{"formula": "trigonal OsRe7N4", "sg": "P-3m1", "xc": "ML-r2SCAN", "formation enthalpy [eV atom⁻¹]": -0.1}